Machine-learning estimates, not calculations

With ML-estimated HSE06, we obtain for a complex of a single Ni interstitial and a single Be atom replacing Al at nearest-neighbour separation in wurtzite AlN (remark: shallow levels aren't counted) a 0/-1 charge-state transition energy above the VBM of 3.43 eV.
Calculations on In on Ga's site next to Ti on Ga's site in wurtzite GaN with surrogate HSE06 (remark: shallow levels aren't counted) yield a transition level above valence band (+1/0) of 2.88 eV.